Provenance: each value below was estimated by a machine-learned model emulating the named method, and none was calculated or measured. Some random noise has been added.

The entry for the C interstitial added to a complex of one vacancy and one C on adjoining lattice sites in Ge (Fd-3m) (remark: all defects neutral) records the surrogate HSE06 binding energy of the added interstitial as 3.4 eV.
With the surrogate r2SCAN functional, the interfacial segregation energy (energy at the preferred interface site, taking the semiconductor interior as zero) for the Re/Si(110) heterointerface hosting interstitial H (remark: an idealized interface) works out to -1.53 eV.
The binding energy (drop in energy from two distant neutral defects to one neutral pair) for a single Ag atom replacing Al with the Ta-on-Al substitution as its nearest neighbour in AlAs (F-43m), according to surrogate HSE06, is 2.14 eV.
For the film-substrate work of separation (including relaxation, with the impurity remaining on the surface where it is more stable) for Ir(111) on HfO2(110) (polar orthorhombic hafnia structure) with 12.3 atoms/nm² of S between them (remark: this method failed a lab check: a work of adhesion's change between two substrates), the surrogate r2SCAN+rVV10 value is 0.7 J/m2.
The entry for the first-neighbour pair formed by Ni substituting for Ge and one Pt atom in place of a host Ge atom in SiGe records the surrogate HSE06 association energy (energy released on pairing, with all species neutral) as 0.4 eV.
